# ML estimates for real and hypothetical materials

Compound & Space group & System & Theory & Remark & Transition level ε(+/0) measured from the VBM [eV] \\
\hline
YCrN3 & P21/m, No. 11 & missing Cr atom & ML-HSE06 & further charges may be stable & 1.6 \\
strontium pyroantimonate (Sr2Sb2O7) & Imma, No. 74 & Pr-on-Sr substitution & ML-r²SCAN with HSE06 band edges & further charges may be stable; 4f levels left out & 3.3 \\
strontium thorate (SrThO3) & Pnma, No. 62 & Y-on-Th substitution & ML-HSE06 & further charges may be stable & 0.7 \\
RbKS & Pnma, No. 62 & Sr-on-K substitution & ML-DD-RSH-CAM & further charges may be stable & 4.7 \\
CdC4Br2H4I2 & C2/m, No. 12 & Te-on-I substitution & ML-r²SCAN+rVV10 with HSE06 band edges & further charges may be stable & 0.7 \\
Ag3NbTe4 & P-43m & Nd on Ag's site & ML-HSE06 & further charges may be stable; 4f levels left out & 0.9 \\
cubic magnesium silicide & - & Sc-on-Mg substitution & ML-HSE06 & further charges may be stable & 0.5 \\
AgZnInSe3 & Cm, No. 8 & Br-on-Se substitution & ML-HSE06 & further charges may be stable & 0.9 \\
Ca3AsCl3 & Pm-3m, No. 221 & Se-on-As substitution & ML-r²SCAN+rVV10 with HSE06 band edges & further charges may be stable & 2.7 \\
selenium (Se) & P3121, No. 152 & substitutional Br dopant & ML-HSE06 & further charges may be stable & 0.6 \\
cadmium titanate (CdTiO3) & I4/m, No. 87 & missing O atom & ML-HSE06 & further charges may be stable & 3.3 \\
GaAlSb2 & I-42d, No. 122 & Sb-on-Al antisite & ML-r²SCAN with HSE06 band edges & further charges may be stable & 0.9 \\